Estimates, from a fitted model

Columns: ML-estimated bulk modulus [GPa]; ML-estimated energy of formation [eV/atom]; ML-estimated coefficient of thermal conductivity [W m⁻¹ K⁻¹]
BaBi2Ca2O6 (I4/mmm) | 59, -2.30, 1.4
SnNb8 | 170, -0.11, 10
Al4.9Re0.1In3 | 64, 0.02, 42
SrGeN2 | 115, -0.79, 6.8
Ge0.99Pd0.01 | 72, -0.01, 13
PtRe2 | 352, -0.17, 48
terbium(III) telluride (Tb2Te3) | 54, -1.60, 1.1
LuAl6 | 83, -0.25, 47
Co2FeSi2 | 198, -0.41, 14
H2W | 192, 0.11, 35
Ge3As2 | 49.7, -0.05, 6.7
Ag2ZnF4 | 68, -1.75, 1.1
manganese(III) phosphate (MnPO4) | 75, -2.34, 4.9
MgNi2.88Pd0.12C0.887 | 159, -0.17, 11
Be4Ge2O9H2 | 78, -2.35, 7.3
Fe0.8Zn0.2O | 151, -1.53, 4.3